Surrogate-model predictions

With ML-predicted r2SCAN+rVV10, we obtain for InSb(100) deposited on GaP(110) an interfacial work of separation of 0.7 J/m^2.
With ML-predicted r2SCAN+rVV10, we obtain for P21/c Sr2B2O5(001) on Pnma GdGaO3(001) an interfacial work of separation of 1.86 J/m^2.
Calculations on Fd-3m LaPt2(111) on P-3m1 Ba5Nb4O15(0001) with ML-predicted r2SCAN+rVV10 (remark: this method failed a lab check: work of separation) yield an interfacial work of separation of 2.05 J/m^2.
With ML-predicted r2SCAN+rVV10, we obtain for CuTe(001) deposited on CdTe(100) (remark: this method failed a lab check: work of separation) an interfacial work of separation of 0.24 J/m^2.
Calculations on cubic PbTiO3(100) deposited on BP(100) with ML-predicted r2SCAN+rVV10 yield an interfacial work of separation of 2.04 J/m^2.
Calculations on TiN(100) deposited on Hf2S(10-10) with ML-predicted r2SCAN+rVV10 yield an interfacial work of separation of 0.95 J/m^2.
With ML-predicted r2SCAN+rVV10, we obtain for TaIr3(100) deposited on BaHCl(101) (remark: this method failed a lab check: work of separation) an interfacial work of separation of 1.45 J/m^2.
Calculations on Fe(111) deposited on MnAl(001) with ML-predicted r2SCAN+rVV10 yield an interfacial work of separation of 4.53 J/m^2.
Calculations on Im-3m W(110) on I41/a SrZnF4(101) with ML-predicted r2SCAN+rVV10 (remark: this method failed a lab check: work of separation) yield an interfacial work of separation of 1.38 J/m^2.
Calculations on TiSe2(0001) deposited on hexagonal MoTe2(0001) with ML-predicted r2SCAN+rVV10 (remark: this method failed a lab check: work of separation) yield an interfacial work of separation of 0.4 J/m^2.
With ML-predicted r2SCAN+rVV10, we obtain for YSi(010) deposited on TeO3(0001) (remark: this method failed a lab check: work of separation) an interfacial work of separation of 5.04 J/m^2.
With ML-predicted r2SCAN+rVV10, we obtain for I4/mcm Hf2Si(101) on Fd-3m YRh2(100) an interfacial work of separation of 4.1 J/m^2.